Note: every value here is a machine-learned estimate of the named method's result; none was calculated or measured. Some random noise has been added.

The ML-predicted HSE06 neutral complex binding energy for a pair of adjacent defects in SiGe (F-43m) comprising substitutional Cr on the Ge site and one Se atom in place of a host Ge atom is 1.7 eV.
If you need the pair dissociation energy (energy needed to split the neutral pair into isolated neutral defects) for rutile TiO2 containing the Ag interstitial and one Te atom in place of a host O atom as nearest neighbours, ML-predicted HSE06 gives about -1.0 eV.
[ML-predicted HSE06] The interstitial detachment energy (cost of moving the added interstitial far from the cluster, all species neutral) for one Zn atom in an interstitial position added to a vacant site bordered by three C in substitutional positions in silicon is 5.12 eV.
Our ML-predicted r2SCAN estimate of the interfacial segregation energy for Mg occupying one Si site at the interface of Si(001) with an overlayer of ScPt3 (relaxed from COD 1523300) (remark: an idealized interface) is -3.1 eV.
Within ML-predicted r2SCAN+rVV10, the relaxed separation work (lower of the values for leaving the impurity on the film or on the substrate) for the Ir(001)/LaAlO3(11-20) (rhombohedral perovskite structure) junction incorporating 11.5 O atoms per square nanometre (remark: this method failed a lab check: a work of adhesion's change between two substrates) comes to 1.1 J/m2.
Evaluating the interfacial work of separation (both surfaces relaxed, impurity retained by the one that binds it more strongly) for C-ended tungsten carbide-type WC(0001) covered first with B at a dose of 6.8e14 cm^-2 and then with Ru(0001) (remark: not checked against measurements) with ML-predicted r2SCAN gives 2.92 J/m2.
Checked the ML-predicted r2SCAN+rVV10 interfacial work of separation for SrO-ended cubic perovskite-type SrTiO3(001) coated with Ag(111), with 5.5 atoms/nm² of C at the boundary (remark: this method failed a lab check: a work of adhesion's change between two substrates) and got 1.41 J/m2.
